Surrogate-model predictions

Q: What does ML-estimated HSE06 give for the (Cr_i + Al_C) complex in cubic diamond (carbon)?
A: The association energy for Al_C′ + Cr_i^•• ⇌ (Al_C–Cr_i)^• (positive = bound) is 3.31 eV.